A fitted model's guesses (not calculations).

- glassy 32.2La2O3–53.4SiO2–4.8Al2O3–9.6ZrO2 (mol%): ML-r2SCAN+rVV10 (remark: a learned potential made the glass) Young's modulus 82 GPa